formula, space group, case, functional, remark, transition level above valence band (+1/0) [eV]
YNbO₄, "C2/c, No. 15", Zr_Y defect, ML-r2SCAN with HSE06 band edges, further charges may be stable, 4.3
B6AsP5, C222, As vacancy, ML-r2SCAN+rVV10 with HSE06 band edges, further charges may be stable, 0.7